Output of a DFT surrogate for materials that may not exist

We ran ML-r2SCAN+U on GaFeNiMgO₅ (Cm, #8) and found that its electron effective mass is 7.4 electron masses.
We ran ML-DFT (PBEsol) on La₂B₃AlN₆ (P1, #1) and found that its electronic permittivity is 6.08.
We ran ML-r2SCAN meta-GGA on AlCo on top of a-HfSiO₄ (remark: a learned potential made the glass; this method failed a lab check) and found that its effective work function is 4.08 eV.
When amorphous Ti61Te38Co1 oxide is calculated with ML-r2SCAN meta-GGA (remark: a learned potential made the glass), the static dielectric constant is 25.7.
When the (011̄8) face of Fr₄CdI₆ (francium cadmium iodide) (R3̄c, #167) (from the bulk band edges) is calculated with ML-HSE06 hybrid DFT, the ionization energy is 5.65 eV.
We ran ML-HSE06 hybrid DFT on Nd₂InN₃ (neodymium indium nitride) (Pnma, #62) and found that its formation energy is -0.88 eV per atom.
We ran ML-HSE06+SOC on the In₀.₁₂₅Al₀.₈₇₅As₀.₂₅Sb₀.₇₅/GaSb interface, pseudomorphic on In₀.₁₂₅Ga₀.₈₇₅Sb(110) (remark: this method failed a lab check) and found that its electron barrier from the first layer into the second is -0.48 eV.
When the Ga₀.₉₃₇₅In₀.₀₆₂₅As/Ga₀.₅Al₀.₅As interface, pseudomorphic on GaAs(001) is calculated with ML-HSE06+SOC (remark: this method failed a lab check), the hole barrier from the first layer into the second is 0.32 eV.
We ran ML-RPBE on the (202̄1) face of CoAl₆Ge₂ (cobalt aluminum germanide) (P6̄2m, #189) and found that its adsorption energy of N by RPBE is -0.75 eV.
We ran ML-r2SCAN meta-GGA on Sn₂Sr₃Ba₃Se₂S₆ (P4̄m2, #115) and found that its electronic permittivity is 6.57.
We ran ML-r2SCAN+rVV10 on amorphous Mo88Ti12 oxynitride with 48% N (remark: a learned potential made the glass) and found that its density is 5.66 g/cm³.
We ran ML-r2SCAN with HSE06 band edges on Li substituting for Hg in HgCu₂GeS₄ (Pmn2₁, #31) (growth conditions giving the lowest defect formation energy) (remark: further charges may be stable) and found that its formation energy with Fermi level in mid gap is 0.15 eV.
We ran an ML model of a dielectric-dependent hybrid+SOC on the Ag₀.₅Na₀.₅TaO₃/NaSb₀.₂₅Nb₀.₇₅O₃ interface, pseudomorphic on KTaO₃(001) (remark: this method failed a lab check) and found that its hole barrier from the first layer into the second is 0.45 eV.
We ran an ML model of a learned potential on melt-quenched amorphous Ga₇As₉Te₈₄ (at.%) and found that its density is 5.65 g/cm³.
When the La(001)/NbC(110) interface is calculated with ML-r2SCAN+rVV10 (remark: this method failed a lab check), the work of separation is 3.64 J/m².
We ran ML-r2SCAN+rVV10 on the (1 0 1) face of AgMgInSe₃ (silver magnesium indium selenide) (I4̄2d, #122) and found that its surface energy is 0.54 J/m².
When the (1 0 0) face of CsGa₅O₈ (cesium gallium oxide) (P2₁/c, #14) (from the bulk band edges) is calculated with ML-HSE06 hybrid DFT, the ionization energy is 6.68 eV.
When melt-quenched amorphous In₂₄Ge₄₂Te₁₈Se₁₆ (at.%) is calculated with ML-r2SCAN with HSE06's shift (remark: a learned potential made the glass; this method failed a lab check), the estimated Tauc gap is 0.31 eV.
When CuZn(110) on SrF2(111) (fluorite structure) is calculated with ML-r2SCAN+rVV10 (remark: this method failed a lab check), the work of separation is 0.40 J/m².
We ran ML-r2SCAN, from the Fermi surface on Ba₂NiAuN (barium nickel gold nitride) (P4/mmm, #123) and found that its mean plasma frequency is 3.51 eV.
We ran ML-r2SCAN meta-GGA on SrSc4N5 (I4/m) and found that its formation energy is -1.72 eV per atom.
When Bi₃In₆MnAs₃Se₁₀ (P6₃, #173) (evaluated at temperature T = 300 K) is calculated with ML-r2SCAN meta-GGA, the isotopically pure lattice thermal conductivity is 0.92 W/(m K).
When melt-quenched amorphous Ge₁₄Sb₃Te₇₈Se₅ (at.%) is calculated with ML-r2SCAN+D3 (remark: a learned potential made the glass), the formation energy is 0.07 eV/atom.
We ran ML-HSE06+SOC on Al0.0625Ga0.9375As0.4375Sb0.5625/InAs0.25P0.75 on InP(001) (remark: this method failed a lab check) and found that its electron barrier from the first layer into the second is -0.36 eV.
When the (001) surface of Gd5Pd2Bi (I4/mcm) is calculated with ML-r2SCAN+rVV10, the work function is 3.73 eV.
We ran ML-HSE06+SOC on the In₀.₆₂₅Al₀.₂₅Ga₀.₁₂₅As/InP₀.₇₅As₀.₂₅ interface, pseudomorphic on InP(001) (remark: this method failed a lab check) and found that its hole barrier from the first layer into the second is 0.18 eV.
When a-Mg₆₆Y₃₄ (at.%) is calculated with ML-r2SCAN meta-GGA (remark: a learned potential made the glass; the modulus is about 15% above a fully relaxed glass's), the Young's modulus is 40.7 GPa.
We ran ML-r2SCAN+rVV10 with HSE06 band edges on ZnO(0001)A (P6₃mc) on Sb₂Te₃(0001) (R3̄m) and found that its valence offset (film less substrate) is -1.93 eV.
We ran ML-r2SCAN with HSE06 band edges on Si on Ti's site in CaTiTeO6 (P312) (in the growth that favours it most) (remark: further charges may be stable) and found that its formation energy with Fermi level in mid gap is 0.70 eV.
We ran ML-r2SCAN+rVV10 on C7H16ClN3SSn (P-1) and found that its electron effective mass is 3.2 electron masses.
When S at infinite dilution in titanium (P6₃/mmc, #194) is calculated with ML-r2SCAN meta-GGA, the heat of solution from its element is -1.33 eV.
We ran ML-r2SCAN+rVV10 on P63/mmc Mg(0001) on P63/mcm Sc5Si3(0001) (remark: this method failed a lab check) and found that its work of separation is 1.63 J/m².